None of the values below was calculated or measured; each is a machine-learned estimate of what the named method would yield. Some random noise has been added.

Here the defect-pair binding energy for Sc on the W sublattice in the first coordination shell of the W vacancy in ML WS2 (remark: all defects neutral) is given by surrogate HSE as about 0.4 eV.
For a vacancy of S next to interstitial Zr in 2H-WS2 (P63/mmc), the binding energy for neutral defects (positive means attraction) expected from surrogate HSE is about 2.4 eV.
Q: What is the surrogate HSE pairing energy for neutral defects (energy released on pairing) for a vacancy of Al next to Na on Al's site in wurtzite AlN (P63mc)? A: 0.9 eV.
With exchange and correlation described by surrogate HSE, the association energy (positive = bound) for neutral pair from neutral constituents for Au on Mo's site next to B on Mo's site in 2H-MoS2 (P63/mmc) is about 1.5 eV.
We consider an aluminum monovacancy adjacent to substitutional palladium on the lanthanum site in rhombohedral AlLaO3, for which the surrogate HSE binding energy (positive if they attract) (between neutral defects) is 0.4 eV.
For Sb on O's site next to interstitial W in anatase TiO2 (I41/amd), the complex binding energy (energy released on pairing) for neutral pair from neutral constituents at the surrogate HSE level of theory is 1.7 eV.
Surrogate HSE | C at an interstitial site next to Cr at an interstitial site in cubic zinc sulfide | association energy (positive means attraction) for neutral pair from neutral constituents | 4.5 eV
Next is the Cl_i-As_O complex in Cu2O (Pn-3m, cubic), where surrogate HSE puts the binding energy (positive if they attract) (between neutral defects) at 0.6 eV.
The E_bind for neutral pair from neutral constituents (positive means attraction) for sodium on the boron site next to interstitial molybdenum in cubic BAs, according to surrogate HSE, is about 3.02 eV.
We consider the (Al<sub>Ga</sub>–Bi<sub>N</sub>) defect complex in wurtzite GaN, for which the surrogate HSE E<sub>b</sub> (neutral pair from neutral constituents, > 0 is attractive) is 0.3 eV.
Surrogate HSE puts the complex binding energy (neutral defects, isolated defects minus complex) for a C-for-O substitution paired with Zn at an interstitial site in beta-gallium oxide (C2/m, No. 12) at 1.9 eV.
For the binding energy of the complex for neutral defects (energy released on pairing) for the Al–Si complex (Al_i–Si_O) in rutile germanium oxide, the surrogate HSE value is about -0.57 eV.
The surrogate HSE result for the complex binding energy (neutral defects, energy cost of separating the pair) of the indium vacancy complexed with a niobium interstitial defect in InP is about 4.7 eV.
System: Si on N's site next to interstitial Ti in wurtzite GaN (P63mc); functional: surrogate HSE; E_bind (energy released on pairing) for neutral defects: 4.4 eV.
The surrogate HSE result for the binding energy E_b (> 0 is attractive) for neutral defects of Sb on P's site next to interstitial Cr in zinc-blende InP (F-43m) is 0.1 eV.
Density functional theory with surrogate HSE puts the binding energy (positive if they attract) (between neutral defects) for Re on Al's site next to Se on O's site in rhombohedral LaAlO3 (R-3c) at 0.64 eV.
Question: For Zr on W's site next to interstitial Zn in 2H-WSe2 (P63/mmc), what is the binding energy (positive if they attract) (between neutral defects) in surrogate HSE? Answer: 2.2 eV.
The binding energy (positive if they attract) (between neutral defects) obtained with surrogate HSE for Co_In–Ge_In in InP is 0.2 eV.
